{"formula": "Zr (zirconium)", "sg": "P63/mmc, no. 194", "case": "dilute Ag impurity", "xc": "ML-DFT (r2SCAN)", "enthalpy of dissolution of the solute from its elemental form [eV]": 0.29}
{"formula": "1L-MoSe2 contacted by Ir(110)", "xc": "ML-r2SCAN+rVV10 with HSE06 band edges", "remark": "this method failed a lab check", "Ec − EF at the interface [eV]": 0.89}